TlCsFr2Cl6 (Fm-3m) / ML-r²SCAN+rVV10 / conduction-band effective mass: 0.67 m₀
Ra2YbPuO6 (Fm-3m) / ML-r²SCAN+U / conduction-band effective mass: 30 m₀
NiCd2Mg2Ca2O7 (I-4m2) / ML-r2SCAN meta-GGA / conduction-band effective mass: 0.37 m₀
Th2H2SeS2 (R-3m) / ML-r²SCAN+rVV10 / conduction-band effective mass: 0.97 m₀
Au2K3Br9 (Pmm2) / ML-r²SCAN+rVV10 / conduction-band effective mass: 0.80 m₀
CrZrO4 (Pm) / ML-r²SCAN+U / conduction-band effective mass: 3.4 m₀
Ni5O5·H2O (P-1) / ML-r²SCAN+U / conduction-band effective mass: 0.56 m₀
ZnMgRb2F6 (C2/c) / ML-r2SCAN meta-GGA / conduction-band effective mass: 0.52 m₀
MgCO3·5H2O (P-1) / ML-r2SCAN meta-GGA / conduction-band effective mass: 0.60 m₀
Pb4Ca3Se7 (R3) / ML-r²SCAN+rVV10, without spin-orbit coupling, over all directions / conduction-band effective mass: 0.37 m₀
In4Si3OsS11 (Imm2) / ML-r²SCAN+rVV10 / conduction-band effective mass: 0.50 m₀
MnRa2Sb4O11 (P2_1) / ML-r2SCAN meta-GGA / conduction-band effective mass: 1.08 m₀
Th3Rb6Fr6Te8S4 (C2) / ML-r²SCAN+rVV10 / conduction-band effective mass: 0.81 m₀
Tl3LuSb2O6 (P-3m1) / ML-r2SCAN meta-GGA / conduction-band effective mass: 0.46 m₀
BiSiS3 (R-3) / ML-r2SCAN meta-GGA / conduction-band effective mass: 0.36 m₀
TiBa6O8 (Fm-3m) / ML-r2SCAN meta-GGA / conduction-band effective mass: 0.81 m₀